Predictions of a model fitted to DFT for possibly hypothetical materials (not simulated directly)

* Sn2TeSe (P21), temperature: 300: ML-r²SCAN+rVV10 average LTC at 300 K excluding isotope scattering, from r2SCAN Boltzmann transport calculations 1.0 W/m·K
* amorphous Si0.57Ba0.43O0.74N0.56: ML-r²SCAN with HSE06's shift (remark: a learned potential made the glass; this method failed a lab check) predicted Tauc gap 4.0 eV
* Cs4Mg3GeF12 (Im-3m): ML-r²SCAN+U formation energy from the elements -3.3 eV per atom
* Li2ZnSiS4 (I-4), Si vacancy: ML-DFT-HSE06 (remark: further charges may be stable) (0/−1) thermodynamic transition level above the valence band edge 2.7 eV
* CdMn3S4 (P-43m), sulfur on the cadmium site (S_Cd), in the growth limit that most favours this defect: ML-r²SCAN with HSE06 band edges (remark: further charges may be stable) energy of defect formation with the Fermi level at the gap centre 2.1 eV
* SiGe(110) contacted by Zr3In: ML-r²SCAN with HSE06 band edges (remark: this method failed a lab check) Schottky barrier Φn 0.5 eV
* NbNi3 on β-Ga2O3(001): ML-r²SCAN with HSE06 band edges (remark: this method failed a lab check) Schottky barrier Φn 0.4 eV
* columbium carbide(10-13) surface (P63/mmc): ML-DFT-r2SCAN vacuum work function 3.6 eV
* Fr4Sn2Hg2Po2Pt (Pc): ML-r²SCAN+rVV10 CBM effective mass 0.5 m_e
* Ba2Pd6BSb (R-3m), (11-20) surface: ML-DFT-r2SCAN vacuum work function 3.4 eV
* PdInSb (F-43m): ML-DFT-r2SCAN unscreened plasma frequency 5.7 eV
* Fe(110)/LiF(110): ML-r²SCAN+rVV10 with HSE06 band edges Schottky barrier Φn 5.5 eV
* Sr3In (Pm-3m): ML-DFT-r2SCAN formation energy from the elements -0.3 eV per atom
* Ti3VSb8 (P422), neutral Ti vacancy, Ti-rich: ML-DFT-PBEsol defect formation energy 2.2 eV
* amorphous Sb15Se54Te26S5: ML-r²SCAN+rVV10 (remark: a learned potential made the glass) E-modulus 17 GPa
* cubic ScS(100)/tetragonal HfO2(100) stack: ML-r²SCAN+rVV10 with HSE06 band edges (remark: this method failed a lab check) Schottky barrier Φn 1.3 eV
* Rb4Y3ScS8 (R-3m): ML-r²SCAN+rVV10 formation energy from the elements -2.1 eV per atom
* PbSnO3/PbSn0.75Ti0.25O3 on LaScO3(001): an ML model of a dielectric-dependent hybrid with spin–orbit coupling (remark: this method failed a lab check) conduction band discontinuity ΔEc (positive if higher in the second layer) 0.4 eV
* Ca2NiP(111) surface (Amm2): ML-r²SCAN+rVV10 vacuum work function 3.0 eV
* β-WP2(010)/tetragonal CdZnTe2(112) [zincblende (110)] stack: ML-r²SCAN+rVV10 with HSE06 band edges (remark: this method failed a lab check) Schottky barrier Φn 0.7 eV
* Zr3Sn2Se8 (C2/m), bromine atom occupying a selenium lattice site (Br_Se): ML-DFT-HSE06 (remark: further charges may be stable) (0/−1) thermodynamic transition level above the valence band edge 1.1 eV
* CaAg2Si2(112) surface (P4/nmm): ML-DFT-r2SCAN vacuum work function 4.0 eV
* Au(001)/LaInO3(100): ML-r²SCAN+rVV10 (remark: this method failed a lab check) interfacial cleavage energy 1.1 J/m2
* trizinc diphosphate (Aea2), neutral oxygen vacancy (V_O), O-rich conditions: ML-DFT-r2SCAN defect formation energy 4.3 eV